Output of a DFT surrogate for real and hypothetical materials (not simulated directly).

AgScSn2O8·2H2O in P-1, No. 2, (01-1) face, from the bulk band edges by ML-hybrid DFT (HSE06) -> ionization energy 7.56 eV
amorphous Si52In37Co11 oxide by ML-r2SCAN+rVV10 (remark: a learned potential made the glass) -> formation energy -2.44 eV/atom
Pd5Te3 in Pmmn, (021) surface by ML-r2SCAN+rVV10 -> surface energy 0.71 J/m²
Si4Se in Im-3m, No. 229 by ML-r2SCAN+rVV10 -> formation energy 0.01 eV per atom
ThMg2 in Fd-3m, No. 227 by ML-DFT (r2SCAN) -> estimated band gap 0.00 eV
P6_3/mmc Na3As(0001) on P6_3/mmc MoTe2(0001) by ML-r2SCAN+rVV10 (remark: this method failed a lab check) -> work of separation 0.35 J/m²
SrMg2MoO6 in R3 by ML-hybrid DFT (HSE06) -> estimated band gap 3.91 eV
amorphous Zr0.76Si0.1O0.04H0.1 (2.420 g/cc) by ML-r2SCAN+rVV10 (remark: a learned potential made the glass) -> Young's modulus 100 GPa